SrxCa1−xHfO3 (x = 0.5)/BaxSr1−xZrO3 (x = 0.5), coherently strained to (001)-oriented LaInO3 by an ML model of a dielectric-dependent hybrid with spin–orbit coupling (remark: this method failed a lab check) => VBM of the first layer relative to the second layer -0.03 eV
InxGa1−xAs (x = 0.4375)/GaAs1−xPx (x = 0.875), coherently strained to (001)-oriented In0.4375Ga0.5625As by ML-HSE06 with spin–orbit coupling (remark: this method failed a lab check) => VBM of the first layer relative to the second layer 0.05 eV
monolayer MoSe2 on Ti2CCl2 by ML-r²SCAN+rVV10 => ideal work of separation (unrelaxed) 0.29 J m-2
Ba(110) on a KCl(001) substrate by ML-r²SCAN+rVV10 with HSE06 band edges => n-type Schottky barrier height 0.77 eV
AgSc6Zr2 [P-62m], (20-21) surface by ML-RPBE => energy of adsorption of OH (GGA-RPBE) -2.58 eV
Y2PdAuC [P4/mmm] by ML-r²SCAN => ħω_p 4.81 eV
Li15O20P3V2 [I-42m] by ML-r²SCAN => formation energy per atom -2.49 eV atom⁻¹
AlGaMgO4 [Imma] by ML-r²SCAN => incompressibility 202 GPa
ScAl3(111) (Pm-3m) deposited on LaBi(100) (Fm-3m) by ML-r²SCAN+rVV10 (remark: this method failed a lab check) => work of separation W_sep 1.25 J m-2
FrRhRuO4 [Pnma] by ML-r²SCAN => shear elastic modulus 33.0 GPa
Mg2NbN3 [Fddd], (111) surface by ML-r²SCAN => surface formation energy 1.56 J m-2
Zr2Ga/GaAs(110) metal-semiconductor junction by ML-r²SCAN with HSE06 band edges (remark: this method failed a lab check) => n-type Schottky barrier height 0.47 eV
a-HfO2-ZnO-SiO2 (molar ratio 62:24:14) by ML-r²SCAN+rVV10 (remark: a learned potential made the glass) => mass density 7.79 g cm⁻³
Ba2H2Mn3O16P4 [P2_1/c], (001) surface, from the bulk band edges by ML-HSE => IP 6.22 eV
As3Ir2Pd15Se20 [R-3m], neutral vacancy on the Pd sublattice, Pd-rich by ML-r²SCAN => E_form 0.91 eV
AlAu2GaY [P4/nmm] by ML-r²SCAN => incompressibility 111 GPa
MnSi3/a-ZrO2 by ML-r²SCAN (remark: a learned potential made the glass; this method failed a lab check) => effective work function (EWF) 3.90 eV
NpRb3S8Y3 [R-3m] by ML-r²SCAN+rVV10 => electron effective mass 4.1 m₀
Ba2CaIn2P4 [C2/m], (20-1) surface by ML-r²SCAN+rVV10 => surface formation energy 0.68 J m-2
amorphous Si52Sr29Al19 oxynitride with 37% N by ML-r²SCAN (remark: a learned potential made the glass) => estimated electronic band gap taking tail states into account 3.20 eV
Ag(110)/WSSe monolayer (S side down) junction by ML-r²SCAN+rVV10 with HSE06 band edges (remark: this method failed a lab check) => n-type Schottky barrier height 0.29 eV
NaBaCdBi [F-43m] by ML-r²SCAN+rVV10 => estimated band gap 0.44 eV
As2K3Na2Rb [P2_12_12] by ML-r²SCAN+rVV10 => electron effective mass 0.168 m₀
P4/nmm BiOF(001) on R-3m B13C2(0001) by ML-r²SCAN+rVV10 (remark: this method failed a lab check) => work of separation W_sep 1.61 J m-2